## Na2Mg3F8 (C2/m, #12), 300 K
ML-r²SCAN results
κL (isotopically pure): 5 W/(m·K)

## glassy Nb0.84Sc0.16O2.07N0.18
ML-r2SCAN+rVV10 results
remark: a learned potential made the glass
volumetric mass density: 4.5 g cm⁻³